Machine-learning estimates, not calculations

formula & symmetry & system & method & binding energy associated with Na_Hf(0) + Sc_Hf(-1) → Na_Hf–Sc_Hf(-1) [eV] \\
\hline
monoclinic HfO2 & P21/c & Na_Hf-Sc_Hf complex & surrogate HSE06 & 0.58 \\